| formula | symmetry | functional | birefringence |
|---|---|---|---|
| Cs2Th2In4Hg2Se13 | Cm | ML-HSE06 | 0.187 |
| Zn$_{2}$VO$_{3}$(AsO$_{4}$) | Cm | ML-r²SCAN | 0.066 |
| Ag$_{2}$KGaF$_{6}$ | Fm$\bar{3}$m | ML-HSE06 | 0.006 |
| LiCdAlTe$_{3}$ | C222 | ML-r²SCANh, of the electrons alone, at long wavelengths | 0.033 |
| GdYSiGeO$_{7}$ | P2$_{1}$/c | ML-HSE06, of the electrons alone, at long wavelengths | 0.036 |
| GaPbVF$_{6}$ | P2$_{1}$ | ML-r²SCAN+U+rVV10 and HSE06 | 0.047 |
| MgCo2O5 | Cmcm | ML-HSE06, on the structure from r²SCAN+U, of the electrons alone, at long wavelengths | 0.681 |
| Na$_{2}$CrO$_{4}$ | Cmcm | ML-r²SCAN | 0.024 |
| InAl$_{4}$Se$_{7}$ | Pmn2$_{1}$ | ML-HSE06 | 0.132 |
| LiVO$_{2}$ | C2/m | ML-r²SCAN+U, of the electrons alone, at long wavelengths | 0.545 |
| SrAg$_{4}$P$_{10}$Ru | C2/c | ML-r²SCAN | 0.170 |
| ordered Mo$_{0.5}$W$_{0.5}$S$_{3}$ | Pca2$_{1}$ | ML-HSE06 | 0.879 |
| CoAs2O6 | Pbcn | ML-HSE06 | 0.079 |
| SbS$_{2}$ | Pa$\bar{3}$ | ML-HSE06 | 0.000 |
| Ge$_{2}$(AsO$_{4}$)Cl | P2$_{1}$/m | ML-HSE06 | 0.152 |
| Li6AlAgHg3S8 | P4mm | ML-r²SCAN and r²SCAN+rVV10 | 0.095 |
| Cu$_{2}$InTaS$_{4}$ | Pbcn | ML-r²SCAN | 0.244 |
| Ca2CoTaO6 | P21/c | ML-r²SCAN+U and HSE06 | 0.018 |
| Li$_{3}$In(PO$_{4}$)$_{2}$ | C2/m | ML-HSE06 | 0.036 |
| SbSeCl | Pnma | ML-HSE06 | 0.725 |
| Zn$_{2}$HfO$_{4}$ | C2/m | ML-r²SCAN | 0.114 |
| GeMo$_{3}$Se$_{2}$S$_{6}$ | P$\bar{6}$m2 | ML-HSE06 | 1.384 |
| Be$_{2}$IrO$_{4}$ | I$\bar{4}$2d | ML-r²SCAN | 0.134 |
| TaNbI$_{2}$O$_{12}$ | Cm | ML-r²SCAN | 0.120 |
| Ba3Al2P4 | Pnma | ML-HSE06 | 0.086 |
| RbBe$_{2}$B$_{3}$O$_{7}$ | C2/c | ML-r²SCAN | 0.098 |
| TaPO$_{4}$ | P$\bar{1}$ | ML-PBEsol+U | 0.291 |
| HgBiS3 | R-3 | ML-r²SCAN and r²SCAN+rVV10 | 0.406 |
| ordered Cs$_{0.5}$Li$_{1.5}$Se | P$\bar{3}$m1 | ML-r²SCAN and r²SCAN+rVV10 | 0.025 |
| Na3PtF7 | Cm | ML-r²SCAN | 0.026 |
| Sr$_{2}$MnSnO$_{6}$ | P2$_{1}$/c | ML-HSE06 | 0.013 |
| TiSnO$_{4}$ | Cmmm | ML-HSE06, of the electrons alone, at long wavelengths | 0.215 |